Estimated by a model fitted to DFT

compound; functional; remark; work of separation [J/m²]
Fm-3m LaSb(100) on Pm-3m RuAl(100); ML-predicted r2SCAN+rVV10; -; 3.31
cubic SrTiO3 (100) covered by orthorhombic ScGe2 (010); ML-predicted r2SCAN+rVV10; this method failed a lab check: work of separation; 2.52
C15 ZrW2 (111) covered by fcc Al (110); ML-predicted r2SCAN+rVV10; -; 4.65
Pt (111) bonded to CeO2 (110); ML-predicted r2SCAN+rVV10; this method failed a lab check: a work of adhesion's change between two substrates; 1.27
trigonal Co2AlSi2 (0001) covered by cubic ZrB12 (111); ML-predicted r2SCAN+rVV10; -; 3.33
CsCl-type SmRh (110) covered by orthorhombic Cr3C2 (101); ML-predicted r2SCAN+rVV10; -; 3.24
tetragonal FeF2 (101) covered by monoclinic ZrO2 (110); ML-predicted r2SCAN+rVV10; -; 1.31
cubic GaN (110) covered by antifluorite Na2O (110); ML-predicted r2SCAN+rVV10; -; 1.51
rhombohedral BiI3 (0001) covered by trigonal SrMg2N2 (0001); ML-predicted r2SCAN+rVV10; -; 0.34
hexagonal TiB2 (10-12) covered by orthorhombic CrB (010); ML-predicted r2SCAN+rVV10; -; 4.35
bcc Na (110) covered by bcc K (100); ML-predicted r2SCAN+rVV10; -; 0.28
hexagonal GaN (10-10) covered by cubic LiBr (100); ML-predicted r2SCAN+rVV10; -; 0.74